Estimates for ideal, clean interfaces

the Na(110)/C49-structured TiSi2(111) interface was studied in estimated r2SCAN+rVV10 (remark: this method has passed no lab check, and failed one on pairs that react), where its interface separation energy equals 1.2 J/m^2. Within estimated r2SCAN+rVV10, F-43m CuI(111)B on Fddd RuGa2(001) is found to have a work of separation per unit area of 0.7 J/m^2. BiAlO3(11-20) (R3c) on top of LaAlO3(11-20) (R-3c) was studied in estimated r2SCAN+rVV10, where its work of separation per unit area equals 3.7 J/m^2. TaGe2(10-10) (P6222) on top of Ru(0001) (P63/mmc) was studied in estimated r2SCAN+rVV10, where its work of separation per unit area equals 3.7 J/m^2. Au(111) (Fm-3m) on top of Mg2GeO4(110) (Fd-3m) was studied in estimated r2SCAN+rVV10 (remark: this method failed a lab check: work of separation), where its work of separation per unit area equals 0.9 J/m^2. LuPd(110) (Pm-3m) on top of SrCN2(11-20) (R-3m) was studied in estimated r2SCAN+rVV10 (remark: this method failed a lab check: work of separation), where its work of separation per unit area equals 1.2 J/m^2. AlAs(110) (F-43m) on top of AgAlS2(101) (I-42d) was studied in estimated r2SCAN+rVV10, where its work of separation per unit area equals 0.7 J/m^2. Within estimated r2SCAN+rVV10, CoSn(10-10) (P6/mmm) on top of Pt2Ge3(001) (Pnma) is found to have a work of separation per unit area of 2.4 J/m^2. Cmcm BaPd(010) on P63/mmc Ti2GaN(10-11) was studied in estimated r2SCAN+rVV10, where its work of separation per unit area equals 1.3 J/m^2. Within estimated r2SCAN+rVV10, Al(111) on CaCO3(10−14) (calcite structure) (remark: this method failed a lab check: a work of adhesion's change between two substrates) is found to have an interface separation energy of 0.6 J/m^2. LaSe(100) (Fm-3m) on top of TiAl3(101) (I4/mmm) was studied in estimated r2SCAN+rVV10, where its work of separation per unit area equals 1.4 J/m^2. Mo2N(001) (I41/amd) on top of BaAg2(112) (Imma) was studied in estimated r2SCAN+rVV10, where its work of separation per unit area equals 2 J/m^2. Within estimated r2SCAN+rVV10, P-6m2 WC(10-11) on P63/mmc BaNiO3(10-10) (remark: this method failed a lab check: work of separation) is found to have a work of separation per unit area of 2 J/m^2. Within estimated r2SCAN+rVV10, Ir(111) on ZrSi2(001) (C49 structure) (remark: this method has passed no lab check, and failed one on pairs that react) is found to have an interface separation energy of 4.3 J/m^2. Within estimated r2SCAN+rVV10, P4/mmm CoPt(001) on P-6m2 ZrTe(11-20) is found to have a work of separation per unit area of 2.9 J/m^2. Pd(111) on BaWO4(101) (scheelite structure) was studied in estimated r2SCAN+rVV10 (remark: this method failed a lab check: a work of adhesion's change between two substrates), where its interface separation energy equals 0.7 J/m^2. Within estimated r2SCAN+rVV10, Al(111) on B-ended MoB2(0001) (rhombohedral MoB2 structure) (remark: this method has passed no lab check, and failed one on pairs that react) is found to have an interface separation energy of 2.5 J/m^2. Within estimated r2SCAN+rVV10, TmAu(111) (Pm-3m) on top of Na3As(0001) (P63/mmc) (remark: this method failed a lab check: work of separation) is found to have a work of separation per unit area of 1.3 J/m^2. Within estimated r2SCAN+rVV10, XeIF7(001) (I4/m) on top of BaTiF6(10-10) (R-3m) is found to have a work of separation per unit area of 0.2 J/m^2. the Al3Sc(111)/VC(001) interface was studied in estimated r2SCAN+rVV10 (remark: this method has passed no lab check, and failed one on pairs that react), where its interface separation energy equals 2.3 J/m^2. MgTi2O5(110) (Cmcm) on top of MgPdF6(01-12) (R-3) was studied in estimated r2SCAN+rVV10, where its work of separation per unit area equals 0.8 J/m^2. Within estimated r2SCAN+rVV10, Ni2Ge(100) (Pnma) on top of HoHg(100) (Pm-3m) is found to have a work of separation per unit area of 3.5 J/m^2. LaBi(100) (Fm-3m) on top of YAg(100) (Pm-3m) was studied in estimated r2SCAN+rVV10, where its work of separation per unit area equals 1.6 J/m^2. Within estimated r2SCAN+rVV10, BaNbO3(100) (Pm-3m) on top of MnO2(100) (P42/mnm) (remark: this method failed a lab check: work of separation) is found to have a work of separation per unit area of 2 J/m^2. HgIn(11-20) (R-3m) on top of V2MoO8(010) (Cmm2) was studied in estimated r2SCAN+rVV10 (remark: this method failed a lab check: work of separation), where its work of separation per unit area equals 1.2 J/m^2. Within estimated r2SCAN+rVV10, ZnS(0001)A (P63mc) [4H polytype] on top of GaN(0001)B (P63mc) is found to have a work of separation per unit area of 1.1 J/m^2. Within estimated r2SCAN+rVV10, Cu(100) (Fm-3m) on top of Pd2B(010) (Pnnm) is found to have a work of separation per unit area of 2.7 J/m^2. Within estimated r2SCAN+rVV10, ScGe2(010) (Cmcm) on top of Ca2Si(001) (Pnma) (remark: this method failed a lab check: work of separation) is found to have a work of separation per unit area of 1.7 J/m^2. LaZn(111) (Pm-3m) on top of CoSi(111) (P213) was studied in estimated r2SCAN+rVV10, where its work of separation per unit area equals 3.1 J/m^2. RuSi(110) (P213) on top of NaScO2(10-14) (R-3m) was studied in estimated r2SCAN+rVV10, where its work of separation per unit area equals 1.2 J/m^2. Within estimated r2SCAN+rVV10, the V(110)/OsB2(210) interface (remark: this method has passed no lab check, and failed one on pairs that react) is found to have an interface separation energy of 5.2 J/m^2. Within estimated r2SCAN+rVV10, AlGaAs2(100) (P-4m2) [zincblende (110)] on top of SrHfO3(010) (Pnma) is found to have a work of separation per unit area of 1.4 J/m^2.